# A fitted model's guesses for real and hypothetical materials (not calculations)

Calculations on tetragonal Sr(BCl4)2 (P42/m) with ML-r²SCAN (remark: without LO-TO splitting) yield a highest optical phonon frequency at Γ of 799 cm-1.
Calculations on HoYS3 (Pnma) with ML-r²SCAN (remark: without LO-TO splitting) yield a highest optical phonon frequency at Γ of 339 cm-1.
Calculations on AgCd2GaS4 (I-42m) with ML-r²SCAN (remark: without LO-TO splitting) yield a highest optical phonon frequency at Γ of 339 cm-1.
With ML-r2SCANh, we obtain for trigonal SrCuRhS3 (P-31m) (remark: without LO-TO splitting) a highest optical phonon frequency at Γ of 357 cm-1.